Estimated by a model fitted to DFT

Formula; Symmetry; System; Theory; Result
cubic Sc2O3; Ia-3; Al on Sc's site next to Ta on Sc's site; surrogate HSE; complex binding energy ((Al_Sc-Ta_Sc)[2-] from Al_Sc[0] + Ta_Sc[2-], positive = bound) 0.27 eV
ordered Hf0.5Zr0.5O2; Pc, no. 7; Ga_Hf–La_Zr center, chemically ordered alloy; ML-estimated HSE; complex binding energy (neutral pair from neutral constituents, positive = bound) 1.2 eV
diamond cubic Si; -; V_Si–Mn_i center; ML-HSE; complex binding energy ((V_Si-Mn_i)[-] from V_Si[-] + Mn_i[0], positive = bound) 2.93 eV
monoclinic ZrO2; P21/c; Ta on Zr's site next to interstitial Co; ML-HSE; complex binding energy ((Ta_Zr-Co_i)[0] from Ta_Zr[0] + Co_i[0], positive = bound) 0.37 eV
diamond-cubic Ge; Fd-3m, no. 227; Al_Ge–O_Ge center; ML-predicted HSE; complex binding energy (EF at midgap, positive = bound) 1.38 eV
wurtzite GaN; -; Te_N–Ga_i center; ML-estimated HSE; complex binding energy ((Te_N-Ga_i)[4+] from Te_N[+] + Ga_i[3+], positive = bound) -1.07 eV
HfSiO4; I41/amd, no. 141; La_Si–Be_i center; estimated HSE; complex binding energy (neutral pair from neutral constituents, positive = bound) 3.63 eV
HfO2; Pca21; W on Hf's site next to a vacancy of Hf; surrogate HSE; complex binding energy ((W_Hf-V_Hf)[0] from W_Hf[2+] + V_Hf[2-], positive = bound) 1.17 eV
monoclinic Ga2O3; -; Fe_Ga–N_i center; estimated HSE; complex binding energy ((Fe_Ga-N_i)[+] from Fe_Ga[0] + N_i[+], positive = bound) 0.11 eV
β-Si3N4; P63/m; Ge on Si's site next to Li on Si's site; surrogate HSE; complex binding energy (neutral pair from neutral constituents, positive = bound) 0.15 eV
quartz (SiO2); P3221, no. 154; As_O–V_O center; ML-predicted HSE; complex binding energy ((As_O-V_O)[+] from As_O[+] + V_O[0], positive = bound) 2.73 eV
InGaZnO4; P2/m; Mg on In's site next to interstitial Li, an ordered alloy; ML-HSE; complex binding energy ((Mg_In-Li_i)[0] from Mg_In[-] + Li_i[+], positive = bound) 0.56 eV
zinc-blende InP; -; Al_In–Re_In center; surrogate HSE; complex binding energy (EF at the VBM, positive = bound) -0.05 eV
c-BN; -; C_N–Lu_B center; ML-estimated HSE; complex binding energy ((C_N-Lu_B)[0] from C_N[0] + Lu_B[0], positive = bound) 0.67 eV
3C-SiC; F-43m, no. 216; Be_C–Cl_C center; ML-HSE; complex binding energy (neutral pair from neutral constituents, positive = bound) 3.96 eV
rhombohedral LaAlO3; R-3c, no. 167; Ca_La–Li_La center; ML-HSE; complex binding energy ((Ca_La-Li_La)[0] from Ca_La[-] + Li_La[+], positive = bound) 0.6 eV
2H-MoS2; -; Be_Mo–S_i center; estimated HSE; complex binding energy (EF at the VBM, positive = bound) 2.36 eV
cubic Y2O3; Ia-3; Ge on Y's site next to Zn on Y's site; ML-predicted HSE; complex binding energy ((Ge_Y-Zn_Y)[3-] from Ge_Y[2-] + Zn_Y[-], positive = bound) -0.02 eV
zinc-blende CdTe; F-43m; interstitial Ni next to interstitial Ni; ML-HSE; complex binding energy (EF at the CBM, positive = bound) 0.18 eV
wurtzite BeO; -; K_Be–P_O center; ML-predicted HSE; complex binding energy ((K_Be-P_O)[-] from K_Be[-] + P_O[0], positive = bound) 1.16 eV
wurtzite ZnO; P63mc, no. 186; Ni_Zn–Sn_Zn center; estimated HSE; complex binding energy ((Ni_Zn-Sn_Zn)[0] from Ni_Zn[0] + Sn_Zn[+] + e⁻, positive = bound) 0.22 eV
c-In2O3; -; Sn_In–Na_i center; ML-estimated HSE; complex binding energy (Fermi level at the host's own trapped hole's level, positive = bound) -0.34 eV
CuAu-type In0.5Ga0.5As; -; F_As–Zn_In center, chemically ordered alloy; ML-HSE; complex binding energy (neutral pair from neutral constituents, positive = bound) 1.3 eV
alpha-Al2O3; R-3c; interstitial H next to interstitial vanadium (V, which isn't a vacancy); ML-predicted HSE; complex binding energy ((H_i-vanadium_i)[0] from H_i[-] + vanadium_i[+], positive = bound) 1.81 eV
MgO; Fm-3m; Fe on Mg's site next to Li on Mg's site; ML-predicted HSE; complex binding energy ((Fe_Mg-Li_Mg)[2-] from Fe_Mg[-] + Li_Mg[-], positive = bound) -0.37 eV
sinoite (Si2N2O); -; pair made of Ti at the Si position and vanadium in an interstitial position; ML-predicted HSE; complex binding energy ((Ti_Si-vanadium_i)[3+] from Ti_Si[0] + vanadium_i[3+], positive = bound) 0.38 eV
w-AlN; -; As_N–Mg_Al center; surrogate HSE; complex binding energy (neutral pair from neutral constituents, positive = bound) 1.48 eV
anatase (TiO2); -; C_O–Nb_Ti center; surrogate HSE; complex binding energy ((C_O-Nb_Ti)[2+] from C_O[+] + Nb_Ti[+], positive = bound) 0.04 eV
Cu2O; Pn-3m, no. 224; Hf_Cu–Zr_Cu center; ML-predicted HSE; complex binding energy (EF at midgap, positive = bound) -0.21 eV
zinc-blende GaSb; F-43m; Ga on Sb's site next to In on Ga's site; ML-HSE; complex binding energy ((Ga_Sb-In_Ga)[0] from Ga_Sb[0] + In_Ga[0], positive = bound) 0.35 eV
rutile SnO2; -; Be_Sn–Sb_Sn center; surrogate HSE; complex binding energy (EF at midgap, positive = bound) 0.99 eV
alpha-quartz GeO2; P3121, no. 152; As_Ge–S_O center; estimated HSE; complex binding energy ((As_Ge-S_O)[+] from As_Ge[+] + S_O[0], positive = bound) 0.38 eV